ML-r2SCAN+rVV10 gives the single-layer α-In2Se3 (octahedral In down)/TiTe2 interface a work of adhesion W_adh for rigid separation of 0.26 J m⁻². ML-r2SCAN+rVV10 predicts that a neutral vacant oxygen site in trigonal Cs2Ga2Sb2O7 (No. 164) (O-rich) has a defect formation energy of 3.88 eV.